Rough figures, taken from calculations and perturbed at random

{"compound": "monoclinic HfO₂", "space_group": "P2₁/c, monoclinic", "system": "Ti(Hf)–Zr(Hf) center", "method": "approximate HSE06", "E_bind (Ti(Hf) (q = +1) + Zr(Hf) (q = 0) → (Ti(Hf)-Zr(Hf)) (q = +1), isolated defects minus complex) [eV]": -0.12}
{"compound": "wurtzite GaN", "system": "C(N)–F(N) center", "method": "approximate HSE06", "remark": "the host may rearrange around C_N(+3)", "E_bind (p-type limit, EF = Ev, isolated defects minus complex) [eV]": -0.3}